SbScZr6(210) [No. 200]
functional: ML-r²SCAN
γ_surf: 1.6 J m⁻²

BeIrRe(20-21) [No. 189]
functional: ML-r²SCAN
γ_surf: 2.9 J m⁻²

BiO4Zr(001) [No. 52]
functional: ML-r²SCAN
γ_surf: 0.8 J m⁻²

CoFe2Lu(0001) [No. 166]
functional: ML-r²SCAN
γ_surf: 2.0 J m⁻²

IrScZn(010) [No. 63]
functional: ML-r²SCAN
γ_surf: 1.5 J m⁻²

K8Mo8O32PaTb(001) [No. 82]
functional: ML-r²SCAN
γ_surf: 0.3 J m⁻²

As2C2Ta3(01-11) [No. 164]
functional: ML-r²SCAN
γ_surf: 0.9 J m⁻²

MgRu5(011) [No. 6]
functional: ML-r²SCAN
γ_surf: 2.3 J m⁻²